compound & symmetry & system & method & work function Φ [eV] \\
\hline
In4TeSe(1 0 -1) & P2_1/m & - & ML-DFT (r2SCAN) & 3.99 \\
Mn5KGe3(1 1 1) & P4/mmm & - & ML-DFT (r2SCAN) & 3.55 \\
BaAu2Al2 & P21/m & (11-1) surface & ML-r2SCAN+rVV10 & 3.29 \\
VMg3 & I4/mmm & (100) surface & ML-DFT (r2SCAN) & 3.64 \\
Cu3Ca2Si5(1 1 2) & P-4m2 & - & ML-DFT (r2SCAN) & 4.01 \\
Sn3WZr4(3 1 1) & Fmm2 & - & ML-DFT (r2SCAN) & 3.97 \\
Zn6Rh2Mg(1 0 -1) & C2/m & - & ML-DFT (r2SCAN) & 4.15 \\
Cu2Mn(2 2 1) & Cmme & - & ML-DFT (r2SCAN) & 4.53 \\